Surrogate-model predictions for possibly hypothetical materials (not calculations):

Task: estimate the ML-r²SCAN+rVV10 result for Sn₂Na₆Ge₄Te₉ (space group No. 166) (remark: without LO-TO splitting).
Answer: highest optical phonon frequency at Γ 199 cm⁻¹

Q: What does ML-r2SCAN give for the (110) face of Al₅Tl₃O₁₂ (space group No. 230)?
A: The IP is 6.6 eV.

Task: estimate the ML-r2SCAN result for the a-SiO₂/a-HfO₂ interface with Al–Li oxide interlayer (cation ratio 50:50, total cation dose 10.9×10¹⁴ cm⁻²) (remark: a learned potential made the glass; this method failed a lab check; the HfO2 is largely crystalline).
Answer: threshold voltage shift -0.51 V

Task: estimate the ML-r²SCAN and r²SCAN+rVV10 result for CdHgAsCl (space group No. 51).
Answer: clamped-ion dielectric permittivity ε(∞) 5.9

Task: estimate the ML-r2SCAN result for AuSm₁₀Ca (space group No. 25).
Answer: shear modulus G 19 GPa

Q: What does ML-r²SCAN+rVV10 give for amorphous Sb53Si16Te31 (remark: a learned potential made the glass)?
A: The energy of formation is 0.1 eV/atom.

Q: What does ML-r²SCAN with HSE06 band edges give for the Hf₂Cu/4H-SiC(0001) interface (remark: this method failed a lab check)?
A: The Schottky barrier Φn is 1.2 eV.

Task: estimate the ML-r²SCAN+U, with HSE06's ε∞ result for W₂MgO₄ (space group No. 227).
Answer: static dielectric constant κ 10

Task: estimate the ML-r2SCAN result for the neutral point defect V_As in Cu₁₂As₄Se₁₃ (space group No. 217) (As-rich).
Answer: formation energy 1.5 eV

Q: What does ML-HSE06 + spin-orbit coupling give for the Hg₀.₅₆₂₅Mg₀.₄₃₇₅S/MgS₀.₉₃₇₅Se₀.₀₆₂₅ heterojunction grown on GaAs(001) (remark: this method failed a lab check)?
A: The conduction band offset of MgS₀.₉₃₇₅Se₀.₀₆₂₅ with respect to Hg₀.₅₆₂₅Mg₀.₄₃₇₅S is 1.6 eV.

Task: estimate the ML-r²SCAN+rVV10 result for amorphous S84Al16 oxynitride with 38% N (remark: a learned potential made the glass).
Answer: ρ 3.1 g cm⁻³

Q: What does ML-r²SCAN+D3 give for Ge₃₈As₆S₅₆ glass (remark: a learned potential made the glass)?
A: The ΔEf is -0.2 eV/atom.

Q: What does ML-r2SCAN give for Ga₄Pd₅Hf (space group No. 123)?
A: The plasma frequency ωp is 6.1 eV.

Q: What does ML-RPBE give for the (21-31) surface of V5CN4 (space group P-6m2)?
A: The energy of adsorption of CO (GGA-RPBE) is -1.9 eV.

Task: estimate the ML-r2SCAN result for MgIrPt4Zn4 (space group Pm).
Answer: compression modulus 186 GPa

Task: estimate the ML-r2SCAN result for amorphous La75N25 (remark: a learned potential made the glass).
Answer: energy of formation -0.6 eV/atom

Task: estimate the ML-r²SCAN with HSE06 band edges result for the point defect V_Cd in CdTl₂GeO₂S₂ (space group No. 6) (in the growth regime where the defect forms most readily) (remark: further charges may be stable).
Answer: formation energy for EF in the middle of the band gap 0.9 eV

Q: What does ML-r²SCAN+rVV10 with HSE06 band edges give for the TiC(100)/single-layer SnSe₂ contact (remark: this method failed a lab check)?
A: The Schottky barrier Φn is 0.1 eV.

Task: estimate the ML-r2SCAN result for FeV2 (space group I41/amd).
Answer: compression modulus 149 GPa

Task: estimate the ML-r2SCAN result for the neutral point defect V_Rh in Rh₂Sr (space group No. 227) (Rh-rich).
Answer: formation energy 1.0 eV

Q: What does ML-HSE06 give for the (10-1) face of V₃Sr₂O₉ (space group No. 4) (from the bulk band edges)?
A: The IP is 6.9 eV.

Q: What does an ML model of the study of a defect (r²SCAN, against HSE06's band edges) give for the point defect Brᵢ in Bi₂ZnAg₂S₅ (space group No. 8) (remark: further charges may be stable)?
A: The ΔHf of the defect at EF = E_VBM + Eg/2 in its most favorable growth limit is 1.7 eV.

Q: What does ML-r2SCAN give for ZnMg₁₁Ca (space group No. 12)?
A: The ΔEf is 0.0 eV/atom.

Task: estimate the ML model of a dielectric-dependent hybrid + spin-orbit coupling result for the β-In₀.₅Ga₁.₅O₃/β-Al₁.₅In₀.₂₅Ga₀.₂₅O₃ heterojunction grown on β-Al₀.₂₅Ga₁.₇₅O₃(001) (remark: this method failed a lab check).
Answer: conduction band offset of β-Al₁.₅In₀.₂₅Ga₀.₂₅O₃ with respect to β-In₀.₅Ga₁.₅O₃ 1.2 eV

Task: estimate the ML-r2SCAN result for AlCo on top of a-HfSiO₄, with 2 interfacial O atoms per nm² (remark: a learned potential made the glass; this method failed a lab check).
Answer: effective gate work function φm,eff 4.4 eV

Task: estimate the ML-r²SCAN+rVV10 result for the neutral point defect V_Te in Sc₂ZrRbKTe₆ (space group No. 12) (Te-rich).
Answer: formation energy 3.3 eV

Task: estimate the ML-r2SCAN result for Yb5Sn3 (space group I4/mcm).
Answer: ρ(300 K) 59 μΩ·cm

Q: What does ML-r²SCAN+rVV10 with HSE06 band edges give for a hexagonal SrCuAs(0001)/cubic RbHgF₃(100) stack?
A: The valence band offset of SrCuAs with respect to RbHgF₃ is 2.3 eV.

Task: estimate the ML-r²SCAN+rVV10 result for the neutral point defect V_Te in InCuTe₂ (space group No. 31) (Te-rich).
Answer: formation energy 1.8 eV

Task: estimate the ML-HSE06 result for amorphous Ti60Sr24As16 oxide (remark: a learned potential made the glass).
Answer: estimated Eg (with band tails) 4.3 eV

Q: What does ML-DD-RSH-CAM give for the point defect Si_Al in chalcopyrite AlCuTe₂ (remark: further charges may be stable)?
A: The (+1/0) donor level above the valence band is 1.4 eV.

Task: estimate the ML-r²SCAN+rVV10 result for CdAlAsS (space group R3m).
Answer: shear modulus G 30 GPa